Machine-learning estimates, not calculations

Q: What does ML-HSE06 hybrid DFT give for a defect pair of manganese incorporated on the hafnium sublattice and manganese in an interstitial position in monoclinic hafnium(IV) oxide (P2₁/c, no. 14)?
A: The binding energy Eb for (Mn(Hf)–Mnᵢ)⁺ formed from Mn(Hf)⁻ + Mnᵢ²⁺ (positive if bound) is 1.92 eV.